compound  symmetry  functional  result
Ca₂In₃(001) surface  Immm  ML-DFT (r2SCAN)  vacuum work function 2.64 eV
DyPtNi  P6̄2m  ML-r²SCAN+rVV10  K_0 146 GPa